Predictions of a model fitted to DFT for possibly hypothetical materials (not calculations):

We ran ML-DFT (r2SCAN) on Pd3Al (space group Pm-3m) (remark: without LO-TO splitting) and found that its top optical phonon is 260 cm-1. When V2W2O11 (space group P1) is calculated with ML-DD-r2SCANH with spin-orbit coupling, the estimated band gap is 3.1 eV. When CaLa3Mg2 (space group P4/mmm) is calculated with ML-DFT (r2SCAN), the mean linear thermal expansion at 300 K is 15 ppm/K. When YSc2MgN (space group P4/mmm) is calculated with ML-DFT (r2SCAN), the bulk modulus is 85 GPa. When the (011) surface of Hg4N2Cl5 (space group Immm) is calculated with ML-r2SCAN+rVV10, the surface energy is 0.2 J/m2. When amorphous Ta0.37Hf0.29Al0.2Pb0.14Ox is calculated with ML-r2SCAN+rVV10 (remark: a learned potential made the glass), the formation energy is -3.1 eV/atom. When BeBPSO8 (space group P2) is calculated with ML-DFT (r2SCAN), the energy of formation is -2.2 eV/atom. When Ta24SiB23 (space group P-3m1) is calculated with ML-DFT (r2SCAN), the shear modulus is 211 GPa. When Al16Os12PdRh3 (space group P4/mmm) is calculated with ML-DFT (r2SCAN), the estimated band gap is 0.0 eV. When the (11-20) surface of LiSr3TaO6 (space group R-3c) (from the bulk band edges) is calculated with ML-DFT (r2SCAN), the ionization energy is 3.8 eV. When the (10-12) surface of ThCoSi (space group P63/mmc) is calculated with ML-DFT (r2SCAN), the surface energy is 1.4 J/m2. We ran ML-r2SCAN with HSE06 band edges on nitrogen at the selenium position (N_Se) in TlPt2Se3 (space group P-3m1) (remark: further charges may be stable) and found that its transition level above valence band (0/-1) is 0.6 eV. We ran ML-r2SCAN+U on the (11-20) surface of calcium titanate (CaTiO3) (space group P63mc) (from the bulk band edges) and found that its ionization energy is 6.4 eV. When BaZrWO6 (space group P-31c) (at 300 K) is calculated with ML-DFT (r2SCAN), the isotopically pure lattice thermal conductivity is 2.4 W/(m K). When Ti8IrPd3 (space group P4/mmm) is calculated with ML-DFT (r2SCAN), the bulk modulus is 162 GPa. We ran ML-DFT (r2SCAN) on NiFeCoRu (space group Pmmm) and found that its energy of formation is 0.1 eV/atom. When a cesium-on-rhodium antisite defect (Cs_Rh) in CsRh5S8 (space group C2/m) is calculated with ML-hybrid DFT (HSE06) (remark: further charges may be stable), the transition level above valence band (0/-1) is 0.5 eV. We ran an ML model of a dielectric-dependent hybrid + SOC on KTaO3/PbTi0.25Ge0.75O3 on KTaO3(001) (remark: this method failed a lab check) and found that its hole barrier from the first layer into the second is -1.1 eV. We ran ML-r2SCAN+U on MnP2O7 (space group P-1) (at 300 K) and found that its isotopically pure lattice thermal conductivity is 8 W/(m K). When KSr2V3O10 (space group P4/mmm) is calculated with ML-hybrid DFT (HSE06), the electronic permittivity is 3.3. We ran ML-DFT (r2SCAN) on WZrAuN (space group Cmcm) and found that its energy of formation is -0.8 eV/atom. When Cs2Ga3(Pa3O10)(PaO4)2 (space group Ama2) is calculated with ML-DFT (r2SCAN), the hole mass is 4 m_e. We ran ML-DD-RSH-CAM on a gallium-on-sulfur antisite defect (Ga_S) in Cd3MnFe4Ga4S16 (space group P1) (remark: further charges may be stable) and found that its transition level above valence band (0/-1) is 2.4 eV. We ran ML-r2SCAN+rVV10 on Ga4As4PtAuSe4 (space group P-1) and found that its estimated band gap is 0.0 eV.